Estimates, from a fitted model

For each compound: ML-estimated band gap [eV]; ML-estimated energy of formation [eV/atom]; ML-estimated melting point T_m [K]
Sb3BrO4 2.90, -1.4, 899
Ca3Si1.9Mn0.1O7 4.39, -3.4, 1819
SnPrRb 0.46, -0.57, 1292
Bi1.12Sb0.88Te1.4S1.6 0.37, -0.24, 909
CuPbO3 1.58, -0.9, 1178
AgNb3Ca2O10 3.31, -2.8, 1650
ZnDyRbS3 3.27, -1.8, 1510
ScPdSb0.95P0.05 0.24, -1.1, 1651